Estimates for ideal, clean interfaces

| crystal | method | remark | work of separation [J/m²] |
|---|---|---|---|
| Co2FeAl(111) [Fm-3m]/Pd3Te2(110) [Cmcm] interface | ML-r2SCAN+rVV10 | - | 3.03 |
| Fm-3m Al(110) on P63/mcm Sc5Ge3(10-10) | ML-r2SCAN+rVV10 | - | 2.44 |
| Ce(111) on top of C40-type NbSi2(11−21) | ML-r2SCAN+rVV10 | this method has passed no lab check, and failed one on pairs that react | 3.12 |
| V2AlC(0001) [P6_3/mmc]/CoGa3(111) [P4_2/mnm] interface | ML-r2SCAN+rVV10 | - | 4.09 |
| TiAl(101) on top of TiAl-terminated antiperovskite-type Ti3AlN(111) | ML-r2SCAN+rVV10 | this method has passed no lab check, and failed one on pairs that react | 3.97 |
| Os(0001) on TaN-ended Ta2N(11−21) (ε-Fe2N structure) | ML-r2SCAN+rVV10 | this method has passed no lab check, and failed one on pairs that react | 5.16 |
| P6/mmm YB2(10-11) on P63/mcm Ti5Si3(10-10) | ML-r2SCAN+rVV10 | - | 3.35 |
| P63/mmc NbSe2(0001) on I4/mmm ZrAl3(001) | ML-r2SCAN+rVV10 | - | 1.42 |
| Cmcm LaRh(111) on P-31m Ta2N(11-2-1) | ML-r2SCAN+rVV10 | - | 2.91 |
| Cu(100) [Fm-3m]/GeSe(100) [Pnma] interface | ML-r2SCAN+rVV10 | this method failed a lab check: work of separation | 1.27 |
| Ru2B3(10-12) [P6_3/mmc]/TiO2(100) [P4_2/mnm] interface | ML-r2SCAN+rVV10 | this method failed a lab check: work of separation | 1.72 |
| Mo5Si3(100) [I4/mcm]/Ba2HfS4(001) [I4/mmm] interface | ML-r2SCAN+rVV10 | this method failed a lab check: work of separation | 1.49 |
| ThN(100) [Fm-3m]/Lu2Si2O7(110) [C2/m] interface | ML-r2SCAN+rVV10 | this method failed a lab check: work of separation | 1.28 |
| TaMoN(001) [P4/nmm]/PbSe(100) [Fm-3m] interface | ML-r2SCAN+rVV10 | this method failed a lab check: work of separation | 1.34 |
| PbTe(110) [Fm-3m]/CuInS2(110) [I-42d] interface | ML-r2SCAN+rVV10 | - | 0.6 |
| CoSi(110) [P2_13]/LiRhO2(10-14) [R-3m] interface | ML-r2SCAN+rVV10 | this method failed a lab check: work of separation | 2.26 |
| V3Ge(110) [Pm-3n]/AlF3(10-14) [R-3c] interface | ML-r2SCAN+rVV10 | this method failed a lab check: work of separation | 1.11 |
| SnSb2Te4(0001) [R-3m]/GeSb2Te4(0001) [R-3m] interface | ML-r2SCAN+rVV10 | - | 0.33 |
| C2/c Cu6Sn5(100) on Pnma Sb2Se3(100) | ML-r2SCAN+rVV10 | this method failed a lab check: work of separation | 0.55 |
| Pbcn FeAl3Si2(100) on Pnma GaO2H(100) | ML-r2SCAN+rVV10 | this method failed a lab check: work of separation | 1.18 |
| I-42d AgGaS2(101) on R-3m SrCN2(11-20) | ML-r2SCAN+rVV10 | - | 0.92 |
| Nb5Te4(110) [I4/m]/CrSb(0001) [P6_3/mmc] interface | ML-r2SCAN+rVV10 | - | 1.14 |
| YMg(110) [Pm-3m]/W(111) [Im-3m] interface | ML-r2SCAN+rVV10 | - | 3.21 |
| I4/mcm Hf2Si(211) on P-3m1 MgBe2N2(0001) | ML-r2SCAN+rVV10 | this method failed a lab check: work of separation | 1.45 |